Formula & Space group & Theory & Elastic modulus c$_{13}$ [GPa] \\
\hline
Tl2Si4O9 & P63/m & ML-r2SCAN+rVV10 & 41 \\
Mn$_5$Mo$_5$PSe & P4/nmm & ML-r2SCAN & 49 \\